Output of a DFT surrogate for known or invented materials (not first-principles results).

According to ML-r2SCAN+rVV10, AlCl2 [R3m] has a phonon free energy at 100 K of 34.1 meV/atom.
At the ML-r2SCAN level, Mg₇Ge₄O₁₅ [P6mm] shows a phonon free energy at 100 K of 76.0 meV/atom.
According to ML-r2SCAN, La₃SiN₄Cl [Pnma] has a phonon free energy at 100 K of 57.4 meV/atom.
At the ML-r2SCAN+rVV10 level, ordered Rb₂Mg₀.₅Cd₁.₅Cl₃F₃ [Im3̄m] shows a phonon free energy at 100 K of 24.4 meV/atom.
According to ML-r2SCAN, K₃(NH₃)₄Cl₃ [I4̄3d] has a phonon free energy at 100 K of 186.7 meV/atom.
At the ML-r2SCAN+rVV10 level, Zn₃In₄Ga₂Si₃As₁₂ [I4̄2m] shows a phonon free energy at 100 K of 29.3 meV/atom.
According to ML-r2SCAN+rVV10, Bi₄SnTe₇ [P3̄m1] has a phonon free energy at 100 K of 3.4 meV/atom.
According to ML-r2SCAN, ordered W₀.₅Mo₀.₅Re [Fm3̄m] has a phonon free energy at 100 K of 24.5 meV/atom.
According to ML-r2SCAN+rVV10, BaCu₂Ca₂ [I4/mmm] has a phonon free energy at 100 K of 11.8 meV/atom.
According to ML-r2SCAN, NaCr3Ag2O9F3 [Pbcm] has a phonon free energy at 100 K of 61.3 meV/atom.
At the ML-r2SCAN+rVV10 level, Sb2TeSe2 [R3m] shows a phonon free energy at 100 K of 9.4 meV/atom.
According to ML-r2SCAN+rVV10, K₄CdP₂ [R3̄m] has a phonon free energy at 100 K of 15.9 meV/atom.